ML-r²SCAN+rVV10 with HSE06 band edges predicts that Sn(100) on top of WO3(−101) (monoclinic tungsten trioxide structure) has an n-type Schottky barrier of 0.00 eV.
ML-r²SCAN+rVV10 with HSE06 band edges gives Bi(0001) on top of Sr2TiO4(001) (K2NiF4 structure) an n-type Schottky barrier of 2.09 eV.
ML-r²SCAN+rVV10 with HSE06 band edges gives TiAl(101) on SiO2(101) (α-cristobalite structure) an n-type Schottky barrier of 3.28 eV.
ML-r²SCAN+rVV10 with HSE06 band edges gives Cd(0001) on top of LaOBr(001) (matlockite structure) an n-type Schottky barrier of 1.22 eV.
ML-r²SCAN+rVV10 with HSE06 band edges gives TiN(001) on top of HfO2(001) (tetragonal zirconia structure) an n-type Schottky barrier of 1.25 eV.
ML-r²SCAN+rVV10 with HSE06 band edges predicts that Zn(0001) on top of NaTaO3(001) (orthorhombic perovskite structure) has an n-type Schottky barrier of 0.13 eV.
ML-r²SCAN+rVV10 with HSE06 band edges gives Al3Sc(111) on top of YOF(0001) (rhombohedral oxyfluoride structure) an n-type Schottky barrier of 2.32 eV.
ML-r²SCAN+rVV10 with HSE06 band edges predicts that Tl(0001) on CaTiO3(100) (orthorhombic perovskite structure) has an n-type Schottky barrier of 0.19 eV.
ML-r²SCAN+rVV10 with HSE06 band edges predicts that Rh(111) on top of La2SiO5(100) (X1 oxyorthosilicate structure) has an n-type Schottky barrier of 3.17 eV.
ML-r²SCAN+rVV10 with HSE06 band edges gives Ag(001) on top of BeO(11−20) (wurtzite structure) an n-type Schottky barrier of 4.81 eV.
ML-r²SCAN+rVV10 with HSE06 band edges gives Zr(0001) on top of Ti-ended PbTiO3(100) (tetragonal perovskite structure) an n-type Schottky barrier of 0.26 eV.
ML-r²SCAN+rVV10 with HSE06 band edges gives Zr(0001) on top of Nb2O5(111) (B-type pentoxide structure) an n-type Schottky barrier of 0.34 eV.
ML-r²SCAN+rVV10 with HSE06 band edges gives Zn(0001) on Sr2TiO4(001) (K2NiF4 structure) an n-type Schottky barrier of 0.60 eV.
ML-r²SCAN+rVV10 with HSE06 band edges gives Pb(001) on top of HfSiO4(100) (zircon structure) an n-type Schottky barrier of 2.29 eV.
ML-r²SCAN+rVV10 with HSE06 band edges gives Zn(0001) on top of YF3(111) (β-YF3 structure) an n-type Schottky barrier of 4.01 eV.
ML-r²SCAN+rVV10 with HSE06 band edges predicts that Os(0001) on top of Al-ended LiAlO2(101) (γ-LiAlO2 structure) has an n-type Schottky barrier of 3.43 eV.
ML-r²SCAN+rVV10 with HSE06 band edges predicts that Ti(0001) on top of SnO2(110) (rutile structure) has an n-type Schottky barrier of -0.41 eV.
ML-r²SCAN+rVV10 with HSE06 band edges predicts that Ru(0001) on top of BaF2(111) (fluorite structure) has an n-type Schottky barrier of 3.39 eV.
ML-r²SCAN+rVV10 with HSE06 band edges predicts that Na(110) on top of CaO(001) (rock salt structure) has an n-type Schottky barrier of 1.86 eV.
ML-r²SCAN+rVV10 with HSE06 band edges gives La(001) on top of Li2O(111) (antifluorite structure) an n-type Schottky barrier of 3.12 eV.
ML-r²SCAN+rVV10 with HSE06 band edges gives Bi(0001) on top of Li2CO3(001) (zabuyelite structure) an n-type Schottky barrier of 3.75 eV.
ML-r²SCAN+rVV10 with HSE06 band edges predicts that Ir(111) on top of V2O5(001) (shcherbinaite structure) has an n-type Schottky barrier of 0.47 eV.
ML-r²SCAN+rVV10 with HSE06 band edges gives Sn(100) on top of YF3(010) (β-YF3 structure) an n-type Schottky barrier of 3.74 eV.
ML-r²SCAN+rVV10 with HSE06 band edges gives Ta(110) on top of SrO(001) (rock salt structure) an n-type Schottky barrier of 0.60 eV.
ML-r²SCAN+rVV10 with HSE06 band edges predicts that Cu(001) on top of Ga2O3(100) (β-gallia structure) has an n-type Schottky barrier of 0.43 eV.
ML-r²SCAN+rVV10 with HSE06 band edges predicts that Pd(111) on top of ScPO4(100) (zircon structure) has an n-type Schottky barrier of 2.67 eV.
ML-r²SCAN+rVV10 with HSE06 band edges predicts that Ti(0001) on top of LaInO3(100) (orthorhombic perovskite structure) has an n-type Schottky barrier of 0.61 eV.
ML-r²SCAN+rVV10 with HSE06 band edges gives Ni(001) on top of PbF2(111) (fluorite structure) an n-type Schottky barrier of 2.37 eV.
ML-r²SCAN+rVV10 with HSE06 band edges predicts that Cr(110) on top of NaCl(001) (rock salt structure) has an n-type Schottky barrier of 1.93 eV.
ML-r²SCAN+rVV10 with HSE06 band edges gives In(101) on top of CaTiO3(100) (orthorhombic perovskite structure) an n-type Schottky barrier of 0.11 eV.
ML-r²SCAN+rVV10 with HSE06 band edges gives Sn(100) on top of Zr-ended SrZrO3(010) (orthorhombic perovskite structure) an n-type Schottky barrier of 1.74 eV.
ML-r²SCAN+rVV10 with HSE06 band edges gives Na(110) on top of HfSiO4(100) (zircon structure) an n-type Schottky barrier of 1.62 eV.